Approximate values from a learned model for materials that may not exist.

[ML-r²SCAN+rVV10] amorphous ZrMgLaOx (Zr:Mg:La = 80:17:3) (remark: a learned potential made the glass): formation energy per atom = -3.58 eV per atom
[ML-r²SCAN, quasi-harmonic to first order] ordered SrMg0.5Zn0.5BeO3 (R-3m): r²SCAN orientation-averaged coefficient of linear thermal expansion at 300 K = 11.5 ×10⁻⁶ K⁻¹
[ML-r²SCAN+rVV10] VH22C18N3O6 (P-1): shear elastic modulus = 7.0 GPa
[ML-r²SCAN+rVV10] AuCl2CsI2 (C2/c): average electron effective mass = 1.29 m₀
[ML-DFT-HSE06] Sn2Ge3Si14 (C2221), P on Si's site (remark: further charges may be stable): ε(0/+1) − Ev = 0.99 eV
[ML-r²SCAN+rVV10] tetragonal AlGaAs2(112) [zincblende (110)] on top of monoclinic HfSe3(001), fit 2 (remark: this method failed a lab check): work of separation (WoS) = 0.24 J m-2
[ML-r²SCAN and PBEsol+U] Ca2O6Se (C2/m): optical permittivity ε_opt = 3.92
[ML-r²SCAN+rVV10 with HSE06 band edges] hexagonal HfB2(10-11) contact to monoclinic TaON(11-1) (remark: this method failed a lab check): Schottky barrier Φn = 0.48 eV
[ML-DFT-r2SCAN] Fe3Zr5 (P63/mcm): average linear thermal expansion coefficient at 300 K = 8.8 ×10⁻⁶ K⁻¹
[ML-DFT-r2SCAN] AlAuCe(101) slab (Pnma): r2SCAN-calculated hydrogen adsorption energy ΔE_H = -0.60 eV
[ML-r²SCAN+rVV10] amorphous Co43Ba33Mg24 oxide (remark: a learned potential made the glass): E = 59 GPa
[ML-DFT-r2SCAN] SeSn(210) slab (Fm-3m): surface formation energy = 0.21 J m-2